Estimated by a model fitted to DFT

Task: estimate the estimated r2SCAN+rVV10 result for Pnma YF3(101) on P63mc PbI2(0001) [4H polytype].
Answer: interface separation energy 0.19 J/m2

Q: What does estimated r2SCAN+rVV10 give for orthorhombic BaPd(010) grown on cubic FeNi<sub>3</sub>(100)?
A: The interface separation energy is 1.83 J/m2.

Q: What does estimated r2SCAN+rVV10 give for α-Ge<sub>3</sub>N<sub>4</sub>(10-10) grown on tetragonal PrOI(001)?
A: The interface separation energy is 0.34 J/m2.

Q: What does estimated r2SCAN+rVV10 give for trigonal Ta<sub>2</sub>C(01-11) grown on fcc Cu(111)?
A: The interface separation energy is 3.4 J/m2.

Task: estimate the estimated r2SCAN+rVV10 result for cubic LaPt<sub>2</sub>(111) grown on cubic HfRu(100).
Answer: interface separation energy 3.45 J/m2

Task: estimate the estimated r2SCAN+rVV10 result for tetragonal BaNb<sub>7</sub>O<sub>9</sub>(001) grown on tetragonal V<sub>8</sub>N(110).
Answer: interface separation energy 3.07 J/m2

Q: What does estimated r2SCAN+rVV10 give for orthorhombic MoGe<sub>2</sub>(001) grown on tetragonal TbPO<sub>4</sub>(100) (remark: this method failed a lab check: work of separation)?
A: The interface separation energy is 1.06 J/m2.

Task: estimate the estimated r2SCAN+rVV10 result for the Al(111)/Ta-terminated ε-TaN-structured TaN(0001) interface (remark: this method has passed no lab check, and failed one on pairs that react).
Answer: work of interfacial separation per unit area 4.52 J/m2

Task: estimate the estimated r2SCAN+rVV10 result for orthorhombic Ru<sub>4</sub>Si<sub>3</sub>(001) grown on rhombohedral InSe(0001) (remark: this method failed a lab check: work of separation).
Answer: interface separation energy 0.74 J/m2

Task: estimate the estimated r2SCAN+rVV10 result for the Tl(0001)/Sc-terminated ScB<sub>2</sub>(11−21) interface (remark: this method has passed no lab check, and failed one on pairs that react).
Answer: work of interfacial separation per unit area 1.3 J/m2

Q: What does estimated r2SCAN+rVV10 give for Fm-3m ScS(100) on Im-3m Fe(100)?
A: The interface separation energy is 2.03 J/m2.

Task: estimate the estimated r2SCAN+rVV10 result for P21/c Pd7Se2(001) on P-4m2 AlInP2(100) [zincblende (110)] (remark: this method failed a lab check: work of separation).
Answer: interface separation energy 2.11 J/m2

Q: What does estimated r2SCAN+rVV10 give for tetragonal KGa<sub>3</sub>(112) grown on hexagonal SrAgP(10-10)?
A: The interface separation energy is 1.12 J/m2.

Q: What does estimated r2SCAN+rVV10 give for face-centered cubic Pb(110) grown on TiAl3-type NbGa<sub>3</sub>(001)?
A: The interface separation energy is 1.6 J/m2.

Task: estimate the estimated r2SCAN+rVV10 result for tetragonal CoPt(001) grown on tetragonal La<sub>2</sub>O<sub>2</sub>Te(102) (remark: this method failed a lab check: work of separation).
Answer: interface separation energy 1.32 J/m2

Q: What does estimated r2SCAN+rVV10 give for rhombohedral As(0001) grown on orthorhombic PdSi(101)?
A: The interface separation energy is 1.05 J/m2.

Task: estimate the estimated r2SCAN+rVV10 result for P21212 Pd7Se4(110) on I41/amd Sn(110).
Answer: interface separation energy 2.08 J/m2

Q: What does estimated r2SCAN+rVV10 give for cubic CsBr(110) grown on cubic TbNiSb(110)?
A: The interface separation energy is 0.8 J/m2.

Q: What does estimated r2SCAN+rVV10 give for β-Ta2N(10-10) on an orthorhombic LaCrO3(100) substrate (remark: this method failed a lab check: work of separation)?
A: The interface separation energy is 2.66 J/m2.

Q: What does estimated r2SCAN+rVV10 give for Fm-3m Ir(111) on Fm-3m Mg2Si(111) (remark: this method failed a lab check: work of separation)?
A: The interface separation energy is 3.12 J/m2.

Task: estimate the estimated r2SCAN+rVV10 result for the Ta(110)/AlPO<sub>4</sub>(10−12) interface (remark: this method failed a lab check: a work of adhesion's change between two substrates).
Answer: work of interfacial separation per unit area 1.76 J/m2

Q: What does estimated r2SCAN+rVV10 give for cubic ScPd<sub>3</sub>(100) grown on pyrite-type PdSb<sub>2</sub>(100)?
A: The interface separation energy is 2.47 J/m2.

Task: estimate the estimated r2SCAN+rVV10 result for F-43m CdSe(110) on P63/mmc K3Sb(0001).
Answer: interface separation energy 0.34 J/m2

Q: What does estimated r2SCAN+rVV10 give for cubic SrS(100) grown on orthorhombic PbBi<sub>2</sub>S<sub>4</sub>(001)?
A: The interface separation energy is 0.39 J/m2.

Task: estimate the estimated r2SCAN+rVV10 result for orthorhombic perovskite NdScO<sub>3</sub>(100) grown on orthorhombic perovskite YScO<sub>3</sub>(001).
Answer: interface separation energy 3.04 J/m2

Q: What does estimated r2SCAN+rVV10 give for cubic MgAu(110) grown on trirutile ZnSb<sub>2</sub>O<sub>6</sub>(100) (remark: this method failed a lab check: work of separation)?
A: The interface separation energy is 2.21 J/m2.

Q: What does estimated r2SCAN+rVV10 give for tetragonal Cr<sub>5</sub>B<sub>3</sub>(001) grown on orthorhombic ZnGeN<sub>2</sub>(010) (remark: this method failed a lab check: work of separation)?
A: The interface separation energy is 4.46 J/m2.

Q: What does estimated r2SCAN+rVV10 give for D03 LaMg<sub>3</sub>(111) grown on hexagonal Cr<sub>2</sub>AlC(0001)?
A: The interface separation energy is 2.98 J/m2.

Q: What does estimated r2SCAN+rVV10 give for hexagonal Ru<sub>7</sub>B<sub>3</sub>(0001) grown on orthorhombic Rb<sub>2</sub>S<sub>3</sub>(110) (remark: this method failed a lab check: work of separation)?
A: The interface separation energy is 1.71 J/m2.

Task: estimate the estimated r2SCAN+rVV10 result for P63/mcm Hf5Al3N(10-10) on Pna21 MgGeN2(010) (remark: this method failed a lab check: work of separation).
Answer: interface separation energy 2.24 J/m2

Q: What does estimated r2SCAN+rVV10 give for hexagonal La(0001) grown on β-BaO<sub>2</sub>H<sub>2</sub>(001) (remark: this method failed a lab check: work of separation)?
A: The interface separation energy is 1.04 J/m2.

Q: What does estimated r2SCAN+rVV10 give for MgCu2-type HfMo<sub>2</sub>(110) grown on face-centered cubic Pt(110)?
A: The interface separation energy is 5.76 J/m2.